# Properties predicted by machine learning for materials that may not exist (not simulated directly)

| Formula | Symmetry | System | Theory | Remark | E_form at the VBM (q = 0) [eV] |
|---|---|---|---|---|---|
| Cu2S (copper sulfide) | P4_32_12, no. 96 | Cl at the S position (Cl_{S}), in the growth limit that most favours this defect | ML-r²SCAN with HSE06 band edges | further charges may be stable | 1.94 |